At the ML-HSE06 level, NaLa3Al6Pu4Si6O10 (R3m) shows an estimated electronic band gap of 0.1 eV.
At the ML-r²SCAN level, Sc5Sn3P (P63/mcm) shows a ħω_p of 1.4 eV.
According to ML-r²SCAN, the amorphous SiO$_{2}$/HfO$_{2}$ interface modified by an oxide layer of 75 at.% Ge and 25 at.% Tc on a cation basis (remark: a learned potential made the glass; this method failed a lab check; the HfO2 is largely crystalline) has a shift in threshold voltage of -0.18 V.
According to ML-r2SCAN+U, MnSc2O5 (Cmcm) has a bulk modulus K of 174 GPa.
At the ML-r2SCAN+rVV10 on a learned potential's paths level, interstitial Se diffusion in orthorhombic Zn$_{3}$Se$_{2}$ (Aem2) (ion charge: -2, path: the easiest) shows a diffusion barrier of 0.6 eV.
At the ML-r2SCAN+rVV10 with HSE06 band edges level, orthorhombic SiSe$_{2}$ (010) on cubic Ge (110) shows a valence band lineup (SiSe$_{2}$ measured from Ge) of -1.9 eV.
According to ML-r2SCAN+rVV10 with HSE06 band edges, Li on Sr's site in LiSrAs (P-6m2) (remark: further charges may be stable) has a (0/-1) defect level above the top of the valence band of 0.0 eV.
At the ML-r2SCAN+rVV10 with HSE06 band edges level, orthorhombic BaCO$_{3}$ (101) on PbFCl-type LaSF (101), coincidence cell 3 shows a valence band lineup (BaCO$_{3}$ measured from LaSF) of -1.4 eV.